Machine-learning estimates, not calculations

Within ML-predicted r²SCAN+rVV10, a hexagonal Cr2AlC(0001)/cubic LaPt2(111) stack is found to have a separation work of 3.4 J/m2.

a cubic LuMg(100)/trigonal MgO2H2(0001) stack was studied in ML-predicted r²SCAN+rVV10 (remark: this method failed a lab check: work of separation), where its separation work equals 0.8 J/m2.

Within ML-predicted r²SCAN+rVV10, a tetragonal MoSi2(101)/trigonal Se(10-10) stack (remark: this method failed a lab check: work of separation) is found to have a separation work of 1.8 J/m2.

an orthorhombic CoAsS(010)/cubic Cu3NbSe4(100) stack was studied in ML-predicted r²SCAN+rVV10, where its separation work equals 0.9 J/m2.

a hexagonal Pd2Si(10-10)/cubic TiRu(110) stack was studied in ML-predicted r²SCAN+rVV10, where its separation work equals 4.1 J/m2.

a tetragonal In(101)/rhombohedral KDyS2(10-14) stack was studied in ML-predicted r²SCAN+rVV10 (remark: this method failed a lab check: work of separation), where its separation work equals 0.6 J/m2.

Pt(001) on BeO(10−10) (wurtzite type) was studied in ML-predicted r²SCAN+rVV10 (remark: this method failed a lab check: a work of adhesion's change between two substrates), where its ideal work of separation (W_sep) equals 0.9 J/m2.

a cubic YAg(111)/cubic Nb(100) stack was studied in ML-predicted r²SCAN+rVV10, where its separation work equals 2.7 J/m2.

a tetragonal WB(001)/tetragonal Ti2N(110) stack was studied in ML-predicted r²SCAN+rVV10, where its separation work equals 4.4 J/m2.

a cubic CoSi(100)/cubic GeTe(100) stack was studied in ML-predicted r²SCAN+rVV10 (remark: this method failed a lab check: work of separation), where its separation work equals 1.7 J/m2.

Fm-3m SrO(100) on Pm-3m Sr3BiN(110) was studied in ML-predicted r²SCAN+rVV10, where its separation work equals 0.6 J/m2.

Within ML-predicted r²SCAN+rVV10, a tetragonal FeNi(001)/tetragonal IrO2(100) stack is found to have a separation work of 4.5 J/m2.

a rhombohedral RbLaS2(10-14)/tetragonal ZnSnSb2(110) stack was studied in ML-predicted r²SCAN+rVV10, where its separation work equals 0.5 J/m2.

Within ML-predicted r²SCAN+rVV10, a monoclinic NbTe2(10-1)/hexagonal La10Si8O3(10-10) stack is found to have a separation work of 1.1 J/m2.

Within ML-predicted r²SCAN+rVV10, a cubic Li3Sb(100)/cubic NaI(110) stack is found to have a separation work of 0.4 J/m2.

a cubic YAg(110)/4H SiC(11-20) stack was studied in ML-predicted r²SCAN+rVV10 (remark: this method failed a lab check: work of separation), where its separation work equals 2.6 J/m2.

Within ML-predicted r²SCAN+rVV10, a cubic InTe(111)/monoclinic TaTe2(20-1) stack is found to have a separation work of 0.5 J/m2.

an orthorhombic Pd2B(110)/cubic VN(100) stack was studied in ML-predicted r²SCAN+rVV10, where its separation work equals 1.7 J/m2.

I41/amd Mo2N(100) on Cmcm TaB(111) was studied in ML-predicted r²SCAN+rVV10, where its separation work equals 4.4 J/m2.

Zr(0001) on Al-terminated V2AlC(0001) (211 MAX type) was studied in ML-predicted r²SCAN+rVV10 (remark: this method has passed no lab check, and failed one on pairs that react), where its ideal work of separation (W_sep) equals 3.5 J/m2.

P-3m1 Ni2In3(01-11) on Fm-3m MgO(100) was studied in ML-predicted r²SCAN+rVV10 (remark: this method failed a lab check: work of separation), where its separation work equals 0.7 J/m2.

Within ML-predicted r²SCAN+rVV10, an orthorhombic Cr3C2(001)/orthorhombic CuSe2(101) stack is found to have a separation work of 3.3 J/m2.

a hexagonal Co(10-11)/orthorhombic Zr3AlN(010) stack was studied in ML-predicted r²SCAN+rVV10, where its separation work equals 4.5 J/m2.

Fm-3m ScB12(111) on P-3m1 BaMg2P2(0001) was studied in ML-predicted r²SCAN+rVV10 (remark: this method failed a lab check: work of separation), where its separation work equals 1.6 J/m2.